These calculated values have been blurred a little, so none is exact

Crystal, Symmetry, Case, Functional, Remark, Result
bixbyite Y2O3, -, Ca replacing an Y atom next to an O vacancy, approximate HSE06, -, binding energy (positive if they attract) (Fermi level at mid-gap) 0.9 eV
bulk hexagonal BN, -, "P in interstitial configuration with charge +1, unpaired electrons: 2", approximate r2SCAN, -, kinetic barrier to long-range diffusion (within the (0 0 1) plane) 0.2 eV
α-quartz SiO2, P3221, gallium atom occupying a silicon site paired with substitutional tin on the silicon sublattice, approximate HSE06, -, binding energy of the complex formed via Ga_Si(0) + Sn_Si(0) → Ga_Si–Sn_Si(0) -0.25 eV
zinc-blende GaP, F-43m, Mg_Ga-V_P complex, approximate HSE06, -, transition level above valence band (0/-1) 1.12 eV
Si3N4, P63/m, "Li migration by the interstitial mechanism, β-phase, charge +1", approximate HSE06, -, migration barrier (along [0 0 1]) 0.36 eV
diamond cubic Si, -, B on Si's site next to interstitial Co, approximate HSE06, -, binding energy (positive if they attract) (between neutral defects) 1.57 eV
HfZrO4, Pc, "Ta on Hf's site next to a vacancy of Zr, an ordered alloy", approximate HSE06, Ta_Hf–v_Zr(+1) can rearrange into a lower defect; the host may rearrange around Ta_Hf–v_Zr(+1); the host may rearrange around Ta_Hf–v_Zr(0); Ta_Hf–v_Zr can rearrange into a lower defect, transition level above valence band (+1/0) 1.14 eV
4H-SiC, -, Ge_Si substitution next to a sulfur atom occupying a carbon site, approximate HSE06, -, charge-conserving binding energy for Ge_Si(0) + S_C(+1) → Ge_Si–S_C(+1) -0.37 eV
2H-WSe2, -, W vacancy paired with Mo at a site normally held by W at nearest-neighbour distance, approximate HSE06, -, energy gain upon Mo_W(0) + v_W(-3) → Mo_W–v_W(-3) 0.08 eV
wurtzite BeO, P63mc, first-neighbour pair formed by Li on the Be sublattice and Li occupying one Be site, approximate HSE06, -, distance of the -1/-2 level below the conduction band 7.16 eV
zinc-blende AlAs, -, O_As-V_As pair, approximate HSE06, the host may rearrange around O_As–v_As(+2); O_As–v_As can rearrange into a lower defect; at or just beyond a band edge in HSE06, +4/+2 level relative to the VBM 0.61 eV
wurtzite GaN, P63mc, single Cd atom replacing Ga next to a single Ge atom replacing Ga, approximate HSE06, -, binding energy for all-neutral constituents 3.19 eV